However they are worded, all statements below give machine-learned estimates of the named method's results, not calculations or measurements. Some random noise has been added.

Question: For the H_i defect sitting between the amorphous Ga0.7La0.3O1.5 film and the Si(001) surface (remark: an idealized interface; a learned potential made the glass), what is the dopant segregation energy in ML-predicted r2SCAN? Answer: -1.0 eV.
The ML-predicted r2SCAN functional places the bulk-to-interface transfer energy (dopant energy at the best interface site minus that in the semiconductor) for amorphous Ti0.6Zn0.4O1.6 on SiGe(001) with one Ti atom in an interstitial position at the interface (remark: an idealized interface; a learned potential made the glass) at about -3.5 eV.
For an extra Cr atom between lattice sites sitting between the ScNiSi (relaxed from COD 1523283) film and the Si(001) surface (remark: an idealized interface), the segregation energy (final minus initial energy as the dopant leaves the semiconductor interior for the best interface site) expected from ML-predicted r2SCAN is -1.7 eV.
Using ML-predicted r2SCAN, we find that the interfacial dopant segregation energy for an interface between Pt and Si(111) containing an extra Cu atom between lattice sites (remark: an idealized interface) is about -1.7 eV.
ML-predicted r2SCAN segregation energy (minimum dopant energy over interface sites minus its energy within the semiconductor) for an extra Mo atom between lattice sites where VCoSi meets Si(111) (remark: an idealized interface): about -2.5 eV.
Next is the Mo (bcc)/Ge(001) interface with N at an interstitial site (remark: an idealized interface), where ML-predicted r2SCAN puts the energy of segregation (dopant at the optimal interface site minus dopant in the semiconductor) at -2.6 eV.
Question: For a single Pd interstitial at the boundary between Si(001) and a film of TaB2 (remark: an idealized interface), what is the minimum segregation energy (interface minus semiconductor interior, at the most favourable site) in ML-predicted r2SCAN? Answer: -1.76 eV.
